Estimates for ideal, clean interfaces

* NbO(100)/BaNb4O6(001): ML-estimated r²SCAN+rVV10 work of separation 3.94 J/m²
* Cu3Au(111) deposited on MoO2(−101): ML-estimated r²SCAN+rVV10 (remark: this method has passed no lab check, and failed one on pairs that react) work of separation 1.24 J/m²
* Im-3m Nb(100) on I4/mmm TiH2(112): ML-estimated r²SCAN+rVV10 work of separation 2.77 J/m²
* Im-3m Na(111) on I4/mmm Pt2Si(101): ML-estimated r²SCAN+rVV10 work of separation 1.74 J/m²
* Fm-3m HfN(100) on Cmcm CaTi2O4(001): ML-estimated r²SCAN+rVV10 work of separation 1.85 J/m²
* Sc(0001) deposited on LaAlO3(10−14): ML-estimated r²SCAN+rVV10 (remark: this method failed a lab check: a work of adhesion's change between two substrates) work of separation 2.56 J/m²
* NbAs2(001)/monoclinic BiVO4(11-1): ML-estimated r²SCAN+rVV10 (remark: this method failed a lab check: work of separation) work of separation 1.93 J/m²
* Ba2ZrS4(001)/ScF3(100): ML-estimated r²SCAN+rVV10 work of separation 0.65 J/m²
* ScAl3(110)/SmRh(110): ML-estimated r²SCAN+rVV10 work of separation 2.71 J/m²
* Pm-3m HoTl(110) on P42/n Nb3Si(110): ML-estimated r²SCAN+rVV10 work of separation 3.02 J/m²
* Cmcm YGe3(010) on Pm-3m MgAg(110): ML-estimated r²SCAN+rVV10 work of separation 1.94 J/m²
* FeRh(110)/AlSb(111)A: ML-estimated r²SCAN+rVV10 (remark: this method failed a lab check: work of separation) work of separation 2.03 J/m²
* P-6m2 TaN(10-11) on Pm-3m TmTl(100): ML-estimated r²SCAN+rVV10 work of separation 3.33 J/m²
* Fm-3m Co2FeGa(100) on P-4m2 Si3Ge(110) [diamond structure (100)]: ML-estimated r²SCAN+rVV10 (remark: this method failed a lab check: work of separation) work of separation 3.39 J/m²
* ZnPtF6(01-12)/MnS(100): ML-estimated r²SCAN+rVV10 work of separation 0.78 J/m²
* ScGe(001)/Ti2O(0001): ML-estimated r²SCAN+rVV10 work of separation 3.25 J/m²
* P21/c MoO2(100) on P6/mmm La10Si8O3(10-10): ML-estimated r²SCAN+rVV10 work of separation 1.89 J/m²
* CuAu(101) deposited on Nb-terminated Nb2AlC(0001): ML-estimated r²SCAN+rVV10 (remark: this method has passed no lab check, and failed one on pairs that react) work of separation 4.01 J/m²
* PbI2(0001)/AlGaN2(010) [wurtzite (10-10)]: ML-estimated r²SCAN+rVV10 work of separation 0.33 J/m²
* PdCu3(100)/Fe3O4(100): ML-estimated r²SCAN+rVV10 work of separation 1.71 J/m²
* ThN(100)/LaTaO4(001): ML-estimated r²SCAN+rVV10 (remark: this method failed a lab check: work of separation) work of separation 1.59 J/m²
* Ni(111)/Ti(10-11): ML-estimated r²SCAN+rVV10 work of separation 5.22 J/m²
* CoPt(001)/t-HfO2(100): ML-estimated r²SCAN+rVV10 (remark: this method failed a lab check: work of separation) work of separation 1.83 J/m²
* F-43m InAs(100) on P4/nmm CaHBr(001): ML-estimated r²SCAN+rVV10 work of separation 0.19 J/m²
* Zr(0001)/YPt2(100): ML-estimated r²SCAN+rVV10 work of separation 3.83 J/m²
* ZrRu(110)/ZrTe3(001): ML-estimated r²SCAN+rVV10 work of separation 2.21 J/m²
* WB(001)/TiAl3(001): ML-estimated r²SCAN+rVV10 work of separation 4.24 J/m²
* Cmcm VB(010) on R-3c Ni3C(01-12): ML-estimated r²SCAN+rVV10 work of separation 5.18 J/m²
* NdMg2(111)/Ni3Sn4(100): ML-estimated r²SCAN+rVV10 work of separation 2.87 J/m²
* YSb(100)/CaO2(001): ML-estimated r²SCAN+rVV10 (remark: this method failed a lab check: work of separation) work of separation 1.49 J/m²
* Mo(110)/NaScO2(10-14): ML-estimated r²SCAN+rVV10 (remark: this method failed a lab check: work of separation) work of separation 0.9 J/m²
* cubic La(111)/Sc2Si2O7(110): ML-estimated r²SCAN+rVV10 (remark: this method failed a lab check: work of separation) work of separation 1.26 J/m²